Machine-learning estimates for real and hypothetical materials.

| Formula | Theory | Remark | Electron tunneling barrier [eV] |
|---|---|---|---|
| a-Si0.7Zr0.3O2/WSe2 monolayer interface | ML-r²SCAN with hybrid band edges | a learned potential made the glass; this method failed a lab check | 1.75 |